Approximate values: calculated results with some random noise added.

For Ru migration by the interstitial mechanism in BN (P63/mmc, hexagonal, charge +1, unpaired electrons: 1) (remark: If the spin changes on the way, to 3 unpaired electrons, the barrier in r2SCAN could be as low as 1.15 eV; If the spin changes on the way, to 3 unpaired electrons, the barrier in HSE06 could be as low as 1.23 eV), the E_mig within the (0 0 1) plane at the approximate HSE06 level of theory is 1.32 eV.
Property: E_m (3D); system: Ti-vacancy-assisted migration of Ti-site Pt in rock salt TiN; approximate r2SCAN value: 3.91 eV.
Entry for F(i) migration in rutile SnO2 (charge state -1): approximate HSE06 migration energy along [0 0 1] = about 0.3 eV.
In approximate r2SCAN, the E_m (3D) associated with Si-vacancy-assisted migration of Si-site O in diamond-cubic Si (charge state 0, unpaired electrons: 2) (remark: If the spin changes on the way, to 0 unpaired electrons, the barrier in r2SCAN could be as low as 1.97 eV; If the spin changes on the way, to 0 unpaired electrons, the barrier in HSE06 could be as low as 2.16 eV; In r2SCAN, in the smaller cell, this record's own spin lies at only 1.89 eV at the highest saddle of the path with 0 unpaired electrons) is about 1.6 eV.
The approximate r2SCAN result for the E_m (3D) of Ni-vacancy-assisted migration of Ni-site Sn in fcc Ni is 1.05 eV.
Question: For F(i) migration in diamond-cubic Ge (charge state -1), what is the E_m (3D) in approximate HSE06? Answer: about 0.44 eV.
Note that the approximate r2SCAN E_mig within the (0 0 1) plane for F(i) migration in hexagonal BN (charge state -1) is about 0.61 eV.
The predicted E_mig within the (0 0 1) plane for Al(i) migration in tetragonal SnO (charge state +1) (remark: r2SCAN's barrier changed by +0.39 eV from the smaller supercell to the larger, so it may not be converged in the cell's size), using approximate r2SCAN, is about 2.08 eV.
